- film of Nb$_3$Te (110) (Pm-3n) on CuInS$_2$ (101) (I-42d), lattice match 2: ML-r2SCAN+rVV10 (remark: this method failed a lab check) work of separation 3.29 J/m²